a tetragonal Cu2WS4(001)/cubic ZrO2(110) heterostructure was studied in ML-r2SCAN+rVV10 with HSE06 band edges, where its VBO (Cu2WS4 relative to ZrO2) equals -0.19 eV. Within ML-r2SCAN+rVV10, amorphous Hf0.53Ta0.37Ti0.1O2.19 (remark: a learned potential made the glass) is found to have a Young's modulus E of 123 GPa. A Mg substitutional on In (Mg(In)) in indium arsenide (F-43m) was studied in ML-r2SCAN+rVV10 with HSE06 band edges (remark: further charges may be stable), where its (-1/0) level relative to the valence band maximum equals 0.02 eV. Within ML-HSE06 with spin–orbit coupling, the interface of MgS0.125Se0.875 with Si0.59375Ge0.3125Sn0.09375 on a (110) GaAs substrate (remark: this method failed a lab check) is found to have a VBO (MgS0.125Se0.875 relative to Si0.59375Ge0.3125Sn0.09375) of -2.05 eV. Sr2Hf3Ge4O16 (Cm) was studied in ML-r²SCAN, where its ε(0) equals 12.7. MgMn4Tl2I8Br4 (Pc) was studied in ML-r2SCAN+U+rVV10, where its conduction-band effective mass equals 2.11 m₀. the amorphous Ta0.6Ga0.4O2.1/SiGe3 insulator-semiconductor interface was studied in ML-r2SCAN with hybrid band edges (remark: a learned potential made the glass; this method failed a lab check), where its CBO (Ta0.6Ga0.4O2.1 relative to SiGe3) equals 1.46 eV. Within ML-r²SCAN, intermetallic Zr5Bi (R3m) is found to have an estimated band gap of 0.00 eV. Within ML-r²SCAN, TlGeCl3 (Pna21) is found to have an ε_elec from r2SCAN of 3.96. Within ML-HSE, Mg on Lu's site in Lu(SeO3)F (P21/m) (remark: further charges may be stable) is found to have a (-1/0) level relative to the valence band maximum of 0.77 eV. ScHfZrRh (P4mm) was studied in ML-r²SCAN, where its formation energy from the elements equals -0.45 eV/atom. amorphous Ta0.48Si0.22Hf0.18Zr0.12O2.24 was studied in ML-r²SCAN (remark: a learned potential made the glass), where its total dielectric constant (electronic + ionic) equals 13.9.